ML-DFT-r2SCAN gives the (100) surface plane of Ho3 O6 Sc1 in Ia-3, #206 (remark: 4f levels left out) a VBM depth below vacuum of 4.8 eV. ML-DFT-r2SCAN gives Ir1 Rh2 in I4_1/amd, #141 an estimated energy gap of 0.0 eV. ML-HSE06 + SOC predicts that In0.9375Al0.0625As0.9375Sb0.0625/In0.1875Ga0.8125Sb on GaAs0.375Sb0.625(001) (remark: this method failed a lab check) has a barrier height for electrons going from the first layer to the second layer of 0.8 eV. ML-DFT-HSE06 predicts that Cs1 Na2 S4 V1 in I-42m, #121 has an estimated energy gap of 2.5 eV. ML-r2SCAN+rVV10 gives Ba6La6SiGePd4 in P2 an intraband plasma frequency of 1.3 eV. ML-r2SCAN with HSE06 band edges gives oxygen-site fluorine in Al1 As1 O4 in P3_121, #152 (remark: further charges may be stable) a (1+/0) level relative to the valence band maximum of 3.5 eV. ML-DFT-r2SCAN gives the (001) surface plane of Ca2 Pd2 Zn1 in Immm, #71 an E_vac − E_F of 2.3 eV. ML-DFT-HSE06 predicts that selenium-site phosphorus in Ga2 Se3 in Cc, #9 (remark: further charges may be stable) has a (0/1−) level relative to the valence band maximum of 0.4 eV. ML-r2SCAN+rVV10 predicts that amorphous As–P (74 at.% As and 26 at.% P) (remark: a learned potential made the glass) has a mass density of 4.3 g/cm³. ML-RPBE gives the (20-21) surface of ScNi6As4 in P-6m2 a N adsorption energy (RPBE) of 0.0 eV. ML-DFT-r2SCAN gives a neutral N vacancy in Mg2FeTi3N6 in P21/m (N-rich) a defect formation energy of 1.2 eV. ML-DFT-r2SCAN predicts that amorphous W-Zr-O-N (cation ratio W:Zr = 54:46, N/(N+O) = 0.15) (remark: a learned potential made the glass) has a total dielectric constant (electronic + ionic) of 17. ML-DFT-r2SCAN predicts that Pd1 Sn1 Sr1 in Pnma, #62 has a rigidity modulus of 25 GPa. ML-r2SCAN+rVV10 with HSE06 band edges gives a trirutile MgSb2O6(100)/MoSi2-type OsAl2(001) heterostructure a barrier height for holes going from the film to the substrate of -3.0 eV. ML-DFT-HSE06 predicts that C3H2AgAs3O2 in P2_1/c, #14 has an estimated energy gap of 2.3 eV. ML-DFT-r2SCAN gives LaCoPt2 in R-3m a rigidity modulus of 52 GPa.